Estimates for ideal, clean interfaces

| Crystal | Functional | Remark | Result |
|---|---|---|---|
| Fm-3m ScSe(100) on P6/mmm LaZn5(0001) | estimated r²SCAN+rVV10 | - | work of separation (WoS) 1.36 J/m^2 |
| LiGaO2 (100) (β-NaFeO2 structure)/Al3Sc (111) interface | estimated r²SCAN+rVV10 | this method failed a lab check: a work of adhesion's change between two substrates | interfacial cleavage energy 2.36 J/m^2 |
| LuTaO4 (010) [P2/c] covered by CuGaSe2 (101) [I-42d] | estimated r²SCAN+rVV10 | - | work of separation (WoS) 0.36 J/m^2 |
| PbI2 (0001) [P63mc] covered by GaP (110) [F-43m] | estimated r²SCAN+rVV10 | - | work of separation (WoS) 0.19 J/m^2 |
| HfRu (110) [Pm-3m] covered by V3S (110) [I-42m] | estimated r²SCAN+rVV10 | - | work of separation (WoS) 3.6 J/m^2 |
| Ni3Se2 (01-12) [R32] covered by PtCoO2 (01-12) [R-3m] | estimated r²SCAN+rVV10 | - | work of separation (WoS) 1.33 J/m^2 |
| Pmc21 AlGaN2(100) [wurtzite (11-20)] on R-3m CuCrO2(01-12) | estimated r²SCAN+rVV10 | - | work of separation (WoS) 1.66 J/m^2 |
| SiC (110) [F-43m] covered by Na (110) [Im-3m] | estimated r²SCAN+rVV10 | this method failed a lab check: work of separation | work of separation (WoS) 1.11 J/m^2 |
| Au (110) [Fm-3m] covered by MgB2 (10-11) [P6/mmm] | estimated r²SCAN+rVV10 | - | work of separation (WoS) 2.35 J/m^2 |
| TlBiS2 (01-12) [R-3m] covered by Ti2GaN (0001) [P63/mmc] | estimated r²SCAN+rVV10 | this method failed a lab check: work of separation | work of separation (WoS) 2.82 J/m^2 |
| Fd-3m LaPt2(110) on Fd-3m LaRh2(100) | estimated r²SCAN+rVV10 | - | work of separation (WoS) 2.94 J/m^2 |
| P4/mmm FePt(001) on P-6m2 NbN(10-12) | estimated r²SCAN+rVV10 | - | work of separation (WoS) 4.03 J/m^2 |